Approximate values: calculated results with some random noise added.

What does approximate DFT (r2SCAN) give for the lowest energy found relative to the nearest pair (charge -2, 4.17 Å apart) of Al on Hf's site next to N on O's site in HfZrO4 (Pc, an ordered alloy)? -0.1 eV.
Our approximate DFT (r2SCAN) estimate of the lowest energy found relative to the nearest pair (charge +2, 4.5 Å apart) for the germanium–silicon complex (GeGa–SiGa) in alpha-gallium mononitride is -0.19 eV.
Question: For the germanium–yttrium complex (GeZr–YZr) in baddeleyite (zirconium oxide), what is the lowest energy found relative to the nearest pair (charge -1, 4.56 Å apart) in approximate DFT (r2SCAN)? Answer: about 0.37 eV.
The lowest energy found relative to the nearest pair (charge +2, 4.11 Å apart) obtained with approximate DFT (r2SCAN) for the fluorine–tin complex (FO–SnIn) in c-indium sesquioxide is about -0.15 eV.
Applied to the beryllium–fluorine complex (BeGa–FN) in wurtzite gallium mononitride, approximate DFT (r2SCAN) gives the lowest energy found relative to the nearest pair (charge +1, 3.73 Å apart) as about 1.02 eV.
For an oxygen divacancy (VO–VO) in rutile titanium(IV) oxide (P42/mnm) (remark: sensitive to the host's soft mode; v_O–v_O(+4) may not be converged), the approximate DFT (r2SCAN) lowest energy found relative to the nearest pair (charge +4, 3.9 Å apart) is 0.46 eV.
Based on approximate DFT (r2SCAN), the lowest energy found relative to the nearest pair (charge -1, 3.6 Å apart) for the carbon–fluorine complex (CO–FO) in m-zirconium oxide is estimated at 0.3 eV.
For the indium–vacancy complex (InGa–VN) in wurtzite gallium mononitride, we find the approximate DFT (r2SCAN) lowest energy found relative to the nearest pair (charge +3, 4.54 Å apart) to be about 0.28 eV.
